Compound	Space group	Case	Functional	Remark	(0/-) thermodynamic transition level above the valence band edge [eV]
monoclinic ordered SiSe₀.₅S₁.₅	Cm, #8	Zr(Si) center	ML-HSE	further charges may be stable	3.1